Surrogate-model predictions

According to ML-estimated r2SCAN+rVV10, Hf3AlN(001) on top of AcH2(110) has an interface separation energy of 1.8 J/m².
According to ML-estimated r2SCAN+rVV10, MoP(0001) on top of Cr3C2(101) has an interface separation energy of 5.1 J/m².